formula; space group; case; functional; remark; result
Fm3̄m MgS(100)/P6₃/mmc AgAlO₂(112̄0) interface; -; -; ML-r2SCAN+rVV10 with HSE06 band edges; -; conduction band offset Ec(MgS) − Ec(AgAlO₂) 1.37 eV
ScNiRuIn; F4̄3m, No. 216; -; ML-r2SCAN; -; lowest plasmon frequency 13.5 eV
MoIr₉Pt₁₄; Amm2, No. 38; -; ML-r2SCAN; -; imaginary permittivity ε″ at 633 nm 31.9
Mn₂Pd₃S₆; P3̄m1, No. 164; -; ML-r2SCAN; -; max. atomic moment 3.81 Bohr magnetons
Na₅Zr₂F₁₃; C2/m, No. 12; -; ML-r2SCAN; -; ionic dielectric constant 4.8
SrKScTe₃; Cmcm, No. 63; -; ML-r2SCAN+rVV10; -; energy separation between the two highest valence bands 0.068 eV
Im3̄m Mo(100)/P2₁/m MoTe₂(001) junction; -; -; ML-r2SCAN+rVV10; -; CPD -0.79 eV
barium fluoride; Fm3̄m, No. 225; S_F, growth conditions giving the lowest defect formation energy; ML-r2SCAN with HSE06 band edges; further charges may be stable; charge-state +2 formation energy (EF at the VB maximum) -3.29 eV
CaP15; P-1; -; ML-r2SCAN+rVV10; -; transverse wave speed cT 2.75 km s⁻¹
Na₂ZrSe₃; C2/m, No. 12; -; ML-r2SCAN; -; valence-band Fröhlich constant 1.98
wesselsite (strontium copper tetrasilicate); -; -; ML-HSE06; -; estimated minimum vertical gap between the valence and conduction bands 4.75 eV
CsRbLa₄Lu₂B₄F₃₂; I2₁2₁2₁, No. 24; -; ML-r2SCAN + spin-orbit coupling; -; valence-band spin splitting 1.80 meV
Cr8Ir; I4/mmm; -; ML-r2SCAN; -; P(EF) 17 %
Tl₂MgPoSe₄; I4̄2m, No. 121; -; ML-r2SCAN+rVV10; -; mdh* 0.86 m_e
C28H26Au2N6S4; P-1; -; ML-r2SCAN+rVV10; -; estimated minimum vertical gap between the valence and conduction bands 2.04 eV
Ag₄Pt₂Bi; I4̄2d, No. 122; -; ML-r2SCAN; -; magnetic moment per atom 0.000 μB/atom
CaCu₂Zn₂; P3̄m1, No. 164; -; ML-r2SCAN; -; phonon free energy Fph(298 K) -36 meV/atom
BaB2Se4; Cc; Nd on Ba's site; ML-HSE06; "further charges may be stable; 4f levels left out"; trap depth Ec − Et (-1/0) 0.46 eV
Sc2(SO4)3; C2/c; -; ML-r2SCAN; -; refractive index 1.67
Rb₂SnPt₃O₉; P6₃/m, No. 176; -; ML-r2SCAN; -; TD 271 K
TeP₂Se₃S₃; R3, No. 146; -; ML-r2SCAN+rVV10 and r2SCAN; -; valence-band Fröhlich constant 1.80
Y₄RuIr₃; Cmmm, No. 65; -; ML-r2SCAN+rVV10; -; lowest Drude plasma frequency 4.70 eV
NiAg₉Sn₂Te₄S₇; P4/mmm, No. 123; -; ML-r2SCAN; -; ρ 6.15 g/cc
yttrium hydroxide; P6₃/m, No. 176; -; ML-r2SCAN; -; electronic dipole polarizability 5.93 Å³ per formula unit